Values estimated by a neural network for known or invented materials (not simulated directly).

formula & method & remark & Schottky barrier Φ$_{n}$ [eV] \\
\hline
Fm-3m Pt(111) on a Cmce Ba$_{2}$PdF$_{6}$(111) substrate & ML-r²SCAN+rVV10 with HSE06 band edges & this method failed a lab check & 2.24 \\